{"compound": "β-Al₀.₂₅In₀.₅Ga₁.₂₅O₃/β-(Al₀.₃₇₅Ga₀.₆₂₅)₂O₃ grown on β-Ga₂O₃(−201)", "method": "an ML model of a dielectric-dependent hybrid + SOC", "remark": "this method failed a lab check", "hole barrier from the first layer into the second [eV]": 0.47}
{"compound": "KTaO₃/PbSnO₃ grown on BaSnO₃(001)", "method": "an ML model of a dielectric-dependent hybrid + SOC", "remark": "this method failed a lab check", "hole barrier from the first layer into the second [eV]": -0.33}